Estimated by a model fitted to DFT

Formula  Space group  Case  Method  Remark  Result
hafnon, HfSiO4  -  vacancy of Hf next to interstitial K  ML-predicted HSE06  -  E_B (neutral) 7.88 eV
2H-MoS2  P63/mmc  vacancy on the Mo site beside substitutional Si on the Mo sublattice  surrogate HSE06  -  binding energy of the pair in charge state 0 1.18 eV
zircon (ZrSiO4)  -  Na at a site normally held by Si as a nearest neighbour of one Sn atom in place of a host Zr atom  surrogate HSE06  -  neutral complex dissociation energy 0.64 eV
monoclinic ZrO2  P21/c  one Si atom in place of a host Zr atom immediately neighbouring the Mn_i defect  surrogate HSE06  shallow levels aren't counted  energy of the +3/+2 transition below the conduction band bottom 3.15 eV
quartz-type GeO2  -  Sb occupying one Ge site adjacent to Al occupying one Ge site  ML-estimated HSE06  -  energy lowering upon pairing, Al_Ge(-1) + Sb_Ge(+1) → Al_Ge–Sb_Ge(0) 0.88 eV
zinc-blende GaAs  -  Cl_i defect and the Si_Ga substitutional defect on neighbouring sites  surrogate HSE06  -  energy lowering upon pairing, Si_Ga(+1) + Cl_i(-1) → Si_Ga–Cl_i(0) 0.62 eV
InGaZnO4  P2/m  Lu-on-In substitution adjacent to substitutional Ge on the Zn site, an ordered alloy  estimated HSE06  -  binding energy (positive if they attract) (between neutral defects) 0.04 eV
SiC  -  Mn interstitial in the 0 charge state, 3C  ML-HSE06  -  energy barrier for diffusion (excluding formation) 2.35 eV
AlN  -  -5 state of Li on the Al site paired with a Al vacancy, wurtzite  estimated HSE06  -  rate-limiting migration barrier 2.2 eV
anatase TiO2  -  nearest-neighbor pair of a K interstitial and a missing O atom  estimated HSE06  -  binding energy in the neutral charge state -0.1 eV
C  Fd-3m  complex formed by a vanadium interstitial defect and a Cu interstitial defect  ML-predicted DFT-HSE06  shallow levels aren't counted  charge-state transition level (2+/+) referenced to the VBM 1.58 eV
bixbyite Sc2O3  -  1NN complex of C occupying one O site with a single Ta atom replacing Sc  ML-HSE06  -  Fermi-level-dependent binding energy at mid-gap 1.18 eV
monoclinic HfO2  -  complex of the N_O substitutional defect and N at a site normally held by O at nearest-neighbour separation  ML-predicted HSE06  shallow levels aren't counted  transition level above valence band (+4/+3) 1.28 eV
2H-WSe2  P63/mmc  O on Se's site next to interstitial Co  ML-HSE06  shallow levels aren't counted  transition level above valence band (+1/0) 1.31 eV
α-SnO  P4/nmm  nearest-neighbour pair of Te on the O sublattice and the Cr interstitial  surrogate HSE06  -  binding energy, neutral complex from neutral partners 0.19 eV
Al2O3  R-3c  Re(Al) diffusing via V(Al) in charge state -2, corundum  ML-r2SCAN  -  activation energy for migration 2.87 eV